Estimates from a network trained on simulations for possibly hypothetical materials

[ML-HSE06 + SOC] interface of InxAl1−xP (x = 0.875) with Al0.9375Ga0.0625As0.625Sb0.375, pseudomorphic on GaAs(001) (remark: this method failed a lab check): Ec(Al0.9375Ga0.0625As0.625Sb0.375) - Ec(In0.875Al0.125P) = 0.10 eV
[ML-HSE06 + SOC] interface of In0.5Al0.5As0.9375Sb0.0625 with AlAs1−xSbx (x = 0.375), pseudomorphic on In0.625Ga0.375As(001) (remark: this method failed a lab check): Ec(AlAs0.625Sb0.375) - Ec(In0.5Al0.5As0.9375Sb0.0625) = 0.35 eV
[ML-HSE06 + SOC] interface of InxAl1−xN (x = 0.3125) with InxGa1−xN (x = 0.875), pseudomorphic on ZnO(10−10) (remark: this method failed a lab check): Ec(In0.875Ga0.125N) - Ec(In0.3125Al0.6875N) = -1.09 eV
[ML-HSE06 + SOC] interface of AlxGa1−xAs (x = 0.3125) with In0.125Ga0.875As0.875Sb0.125, pseudomorphic on GaAs(001) (remark: this method failed a lab check): Ec(In0.125Ga0.875As0.875Sb0.125) - Ec(Al0.3125Ga0.6875As) = -0.38 eV
[ML-HSE06 + SOC] interface of In0.3125Ga0.6875As0.375Sb0.625 with InAs, pseudomorphic on GaSb(001) (remark: this method failed a lab check): Ec(InAs) - Ec(In0.3125Ga0.6875As0.375Sb0.625) = -0.44 eV
[ML-HSE06 + SOC] interface of In0.1875Al0.1875Ga0.625Sb with AlxGa1−xSb (x = 0.375), pseudomorphic on Al0.9375Ga0.0625Sb(001) (remark: this method failed a lab check): Ec(Al0.375Ga0.625Sb) - Ec(In0.1875Al0.1875Ga0.625Sb) = 0.21 eV
[ML-HSE06 + SOC] interface of GaAs1−xSbx (x = 0.625) with InxAl1−xP (x = 0.5), pseudomorphic on GaAs(001) (remark: this method failed a lab check): Ec(In0.5Al0.5P) - Ec(GaAs0.375Sb0.625) = -0.07 eV
[ML-HSE06 + SOC] interface of AlxGa1−xAs (x = 0.875) with In0.4375Al0.1875Ga0.375As, pseudomorphic on In0.25Ga0.75As(001) (remark: this method failed a lab check): Ec(In0.4375Al0.1875Ga0.375As) - Ec(Al0.875Ga0.125As) = -0.40 eV
[ML-HSE06 + SOC] GaAs0.125Sb0.875/ZnSe0.75Te0.25 on InAs(110) (remark: this method failed a lab check): Ec(ZnSe0.75Te0.25) - Ec(GaAs0.125Sb0.875) = -0.21 eV
[ML-HSE06 + SOC] Zn0.375Cd0.625Se/In0.1875Al0.8125As0.5625Sb0.4375 on GaSb(001) (remark: this method failed a lab check): Ec(In0.1875Al0.8125As0.5625Sb0.4375) - Ec(Zn0.375Cd0.625Se) = 0.83 eV
[ML-HSE06 + SOC] interface of Al0.1875Ga0.8125As0.4375P0.5625 with AlSb, pseudomorphic on GaAs(110) (remark: this method failed a lab check): Ec(AlSb) - Ec(Al0.1875Ga0.8125As0.4375P0.5625) = -0.44 eV
[ML-HSE06 + SOC] interface of In0.625Ga0.375As0.6875P0.3125 with In0.4375Al0.5Ga0.0625As, pseudomorphic on GaAs0.75P0.25(110) (remark: this method failed a lab check): Ec(In0.4375Al0.5Ga0.0625As) - Ec(In0.625Ga0.375As0.6875P0.3125) = 0.24 eV
[ML-HSE06 + SOC] interface of GaSb with In0.1875Al0.75Ga0.0625As0.6875Sb0.3125, pseudomorphic on InP(001) (remark: this method failed a lab check): Ec(In0.1875Al0.75Ga0.0625As0.6875Sb0.3125) - Ec(GaSb) = 0.02 eV
[ML-HSE06 + SOC] interface of In0.25Al0.5Ga0.25Sb with GaSb, pseudomorphic on GaSb(001) (remark: this method failed a lab check): Ec(GaSb) - Ec(In0.25Al0.5Ga0.25Sb) = -0.39 eV
[ML-HSE06 + SOC] interface of AlSb with MgSe1−xTex (x = 0.25), pseudomorphic on In0.375Al0.4375Ga0.1875Sb(001) (remark: this method failed a lab check): Ec(MgSe0.75Te0.25) - Ec(AlSb) = -0.25 eV
[ML-HSE06 + SOC] interface of In0.0625Al0.75Ga0.1875N with InxAl1−xN (x = 0.1875), pseudomorphic on GaN(0001) (remark: this method failed a lab check): Ec(In0.1875Al0.8125N) - Ec(In0.0625Al0.75Ga0.1875N) = -0.39 eV